Estimates, from a fitted model

Columns: ML-estimated band gap [electronvolts]; ML-estimated Debye temperature [K]; ML-estimated static dielectric constant; ML-estimated melting point [K]
Na0.1Li0.9H2ClO | 7.16, 373, 7.6, 570
Ba3V2(SO4)4 | 2.58, 330, 9.1, 1200
YVTe0.05Se2.95 | 0.53, 261, 18.2, 1600
Hf0.5Ti0.5Se2 (P-3m1, no. 164) | 0.30, 208, 61, 1500
SiBi | 0.74, 169, 16.3, 790
CsY0.15Sc0.85Se2 | 2.26, 215, 13.7, 1600
Au0.2Zn0.92Hg0.08P2 | 1.22, 345, 16.0, 1100
Ce2Sr0.9S4Pb0.1 | 2.04, 282, 18.7, 2000
Ba0.05Ca0.95O | 6.57, 597, 13.1, 2800
NaLu7O11 | 5.79, 385, 16.1, 2400
N1.75B0.25 | 4.90, 276, 3.21, 360
Rb3Sb0.85Tb1.15Cl9 | 3.50, 166, 9.4, 870
KGdZnTe3 | 1.98, 160, 13.2, 1300
Y1.5Pr4.5WO12 | 3.46, 402, 21.7, 2200
Ta0.37Ti0.63S2 | 0.45, 286, 54, 1500
Ga2Se2.51Te0.49 | 2.09, 222, 9.6, 1200
K3Tl2Ga15Te27 | 1.26, 160, 12.7, 940
Al0.69Ga0.31As | 2.18, 369, 11.0, 1600
Eu12Tb2Sb3In3O30 | 2.53, 358, 17.0, 1900
HoBi3S6 | 0.95, 209, 55, 1300
SbTeCl (P3m1, no. 156) | 1.11, 164, 48.5, 660
HSb3(TeO6)2 | 3.78, 305, 13.9, 1100
NaLu0.05Tm0.95Se2 | 3.16, 244, 12.3, 1700
TlBi0.3Sb0.7Te2 | 0.15, 162, 220, 860